Surrogate-model predictions

When R$\bar{3}$c AlF$_{3}$(10$\bar{1}$4) with a Pnma HfSi(001) overlayer is calculated with ML-r2SCAN+rVV10 (remark: this method failed a lab check: work of separation), the ideal work of separation is 0.7 J m-2. We ran ML-r2SCAN+rVV10 on R$\bar{3}$m CdCl$_{2}$(0001) with a Fdd2 Y$_{3}$Ge$_{5}$(010) overlayer (remark: this method failed a lab check: work of separation) and found that its ideal work of separation is 0.4 J m-2. We ran ML-r2SCAN+rVV10 on Fm-3m Li3Sb(111) on I4/mcm TlSe(100) and found that its ideal work of separation is 0.8 J m-2. When Fm$\bar{3}$m Co$_{2}$MnSi(110) with a P4/mmm FePt(100) overlayer is calculated with ML-r2SCAN+rVV10, the ideal work of separation is 4.2 J m-2. When F$\bar{4}$3m CuI(110) with an I4/mcm Mo$_{5}$Si$_{3}$(110) overlayer is calculated with ML-r2SCAN+rVV10 (remark: this method failed a lab check: work of separation), the ideal work of separation is 1.5 J m-2. When Pm$\bar{3}$m CsBr(110) with a Fm$\bar{3}$m HgPo(110) overlayer is calculated with ML-r2SCAN+rVV10 (remark: this method failed a lab check: work of separation), the ideal work of separation is 0.4 J m-2. When Im$\bar{3}$m Na(100) with a P4/nmm ZrS(001) overlayer is calculated with ML-r2SCAN+rVV10, the ideal work of separation is 0.5 J m-2. We ran ML-r2SCAN+rVV10 on P4/nmm ZrSiS(001) with an I4/mmm In(001) overlayer and found that its ideal work of separation is 0.5 J m-2. When F$\bar{4}$3m GaAs(100) with an I4/mmm SrGa$_{4}$(101) overlayer is calculated with ML-r2SCAN+rVV10 (remark: this method failed a lab check: work of separation), the ideal work of separation is 1.5 J m-2. When P$\bar{6}$2m Yb$_{3}$Si$_{5}$(10$\bar{1}$1) with a Fm$\bar{3}$m Th(100) overlayer is calculated with ML-r2SCAN+rVV10, the ideal work of separation is 2.5 J m-2. When Pnma MoGe2(100) on P63/mmc Tc(10-10) is calculated with ML-r2SCAN+rVV10, the ideal work of separation is 3.9 J m-2. We ran ML-r2SCAN+rVV10 on Fd$\bar{3}$m Si(100) with a Pm$\bar{3}$m Pd$_{3}$Sn(110) overlayer (remark: this method failed a lab check: work of separation) and found that its ideal work of separation is 3.6 J m-2. When P4$_{2}$/mnm MgF$_{2}$(100) with an I4$_{1}$/amd ScVO$_{4}$(110) overlayer is calculated with ML-r2SCAN+rVV10, the ideal work of separation is 1.4 J m-2. We ran ML-r2SCAN+rVV10 on Pm$\bar{3}$m Sc$_{3}$InN(110) with a P$\bar{3}$m1 Ta$_{2}$C(01$\bar{1}$1) overlayer and found that its ideal work of separation is 2.2 J m-2. When Fm$\bar{3}$m Pt(100) with a Pnma IrSi(010) overlayer is calculated with ML-r2SCAN+rVV10, the ideal work of separation is 4.3 J m-2. We ran ML-r2SCAN+rVV10 on F$\bar{4}$3m ThNiSn(110) with a Pm$\bar{3}$m NbRh$_{3}$(110) overlayer (remark: this method failed a lab check: work of separation) and found that its ideal work of separation is 3.8 J m-2.